Machine-learning estimates, not calculations

{"compound": "diamond (C)", "system": "Ge on C's site next to interstitial O", "method": "estimated HSE06", "remark": "shallow levels aren't counted", "0/-2 charge-state transition energy above the VBM [eV]": 3.91}
{"compound": "quartz (SiO2)", "space_group": "P3221", "system": "Al_Si-Na_Si complex", "method": "ML-estimated HSE06", "remark": "shallow levels aren't counted", "-1/-2 charge-state transition energy above the VBM [eV]": 2.94}
{"compound": "Al2O3", "space_group": "C2/m", "system": "interstitial P atom [+3], θ-phase", "method": "ML-HSE06", "hopping barrier for long-range diffusion [eV]": 1.92}
{"compound": "SiC", "space_group": "P63mc", "system": "0 state of the Fe_Si-V_Si pair, 4H", "method": "ML-r2SCAN", "rate-limiting migration barrier [eV]": 4.66}
{"compound": "ZrO2", "space_group": "P42/nmc", "system": "mobile interstitial Ta with charge +2, tetragonal", "method": "ML-r2SCAN", "activation energy for migration [eV]": 1.95}
{"compound": "monoclinic HfO2", "system": "Y on Hf's site next to interstitial Mn", "method": "ML-estimated HSE06", "binding energy (positive if they attract) (Y_Hf(-1) + Mn_i(+4) → Y_Hf–Mn_i(+3)) [eV]": 1.16}
{"compound": "diamond cubic Si", "space_group": "Fd-3m", "system": "V_Si-Co_i pair", "method": "ML-estimated HSE06", "binding energy (positive if they attract) (Fermi level at mid-gap) [eV]": 1.59}
{"compound": "orthorhombic Si2N2O", "system": "Be on Si's site next to interstitial Si", "method": "estimated HSE06", "binding energy with pair and constituents neutral [eV]": 8.14}
{"compound": "beta-Ga2O3", "system": "Al_Ga-Ni_i pair", "method": "estimated HSE06", "binding energy (positive if they attract) (Al_Ga(0) + Ni_i(+2) → Al_Ga–Ni_i(+2)) [eV]": 0.01}
{"compound": "rutile GeO2", "system": "Pd_i, q = 0", "method": "ML-predicted HSE06", "energy barrier for diffusion (excluding formation) [eV]": 0.39}
{"compound": "hexagonal La2O3", "system": "first-neighbour pair formed by As occupying one La site and a vacancy left by a missing O atom", "method": "estimated HSE06", "binding energy of the complex formed via As_La(-2) + v_O(0) → As_La–v_O(-2) [eV]": 1.46}
{"compound": "h-BN", "space_group": "P63/mmc", "system": "F_N-Ti_B pair", "method": "ML-HSE06", "remark": "shallow levels aren't counted", "transition level above valence band (0/-1) [eV]": 4.07}
{"compound": "bulk 2H-WSe2", "system": "interstitial P atom with charge -1", "method": "ML-predicted HSE06", "migration barrier [eV]": 1.13}
{"compound": "ZB InP", "system": "single Be atom replacing In in the first coordination shell of Al occupying one In site", "method": "ML-HSE06", "binding energy (positive if they attract) (between neutral defects) [eV]": -0.06}
{"compound": "cubic In2O3", "system": "C occupying one O site and the Cr interstitial on neighbouring sites", "method": "estimated HSE06", "complex binding energy, C_O(+2) + Cr_i(0) → C_O–Cr_i(+2) [eV]": 1.3}
{"compound": "w-AlN", "system": "nearest-neighbour pair of the Be_Al substitutional defect and Sr at a site normally held by Al", "method": "surrogate HSE06", "neutral-state association energy [eV]": 1.14}
{"compound": "TiO2", "space_group": "I41/amd", "system": "F migration by the interstitial mechanism, anatase, charge -1", "method": "estimated HSE06", "long-range migration barrier [eV]": 0.46}
{"compound": "zinc-blende GaAs", "system": "As substituting for Ga in the first coordination shell of the V_As defect", "method": "estimated HSE06", "remark": "shallow levels aren't counted", "+2/+1 level, VBM-referenced [eV]": 0.16}
{"compound": "wurtzite ZnO", "space_group": "P63mc", "system": "Ga_Zn substitution next to interstitial C", "method": "ML-HSE06", "complex binding energy for total charge +2 [eV]": -0.62}
{"compound": "LiTaO3", "space_group": "R3c", "system": "Nb migration by the interstitial mechanism, rhombohedral, charge +5", "method": "ML-estimated r2SCAN", "migration barrier [eV]": 3.92}
{"compound": "zinc-blende ZnS", "system": "mobile interstitial Al, q = -1", "method": "surrogate r2SCAN", "migration energy [eV]": 1.01}
{"compound": "rutile SnO2", "space_group": "P42/mnm", "system": "Cu on Sn's site next to interstitial Cr", "method": "ML-predicted HSE06", "pair binding energy at total charge -1 [eV]": 4.05}
{"compound": "bulk 2H-MoS2", "system": "N replacing a S atom next to Si in place of one Mo atom", "method": "ML-estimated HSE06", "remark": "shallow levels aren't counted", "transition level above valence band (-2/-3) [eV]": 1.36}
{"compound": "Hf0.5Zr0.5O2 in hafnia's polar orthorhombic form, with Hf and Zr in alternate (001) planes", "system": "Al_Zr-V_Zr complex", "method": "estimated HSE06", "defect-pair binding energy for Al_Zr(-1) + v_Zr(-4) → Al_Zr–v_Zr(-5) [eV]": 0.06}
{"compound": "LaAlO3", "system": "Au interstitial [+1], rhombohedral", "method": "estimated r2SCAN", "migration energy [eV]": 1.12}